ML estimates (not calculations)

Within ML-DFT-r2SCAN, CaBi$_{2}$SiO$_{6}$ (space group Pnma) (at 300 kelvin) is found to have an isotopically pure lattice thermal conductivity of 1.81 W/(m K).